A fitted model's guesses (not first-principles results):

At the ML-r2SCAN meta-GGA level, monoclinic BaU$_2$W$_{14}$O$_{50}$ (space group P2$_1$) shows a mean electron effective mass of 5.8 electron masses. According to ML-r2SCAN meta-GGA, amorphous Ti66Nb18Si16 (remark: a learned potential made the glass; the modulus is about 15% above a fully relaxed glass's) has a Young's modulus of 122 GPa.